Surrogate-model predictions

Calculations on the La-In pair (La_{Hf}–In_{Hf}) in hafnium(IV) oxide (HfO2) in Pca2_1, No. 29 with ML-HSE06 hybrid DFT (remark: shallow levels aren't counted) yield a transition level above valence band (0/-2) of 1.19 eV.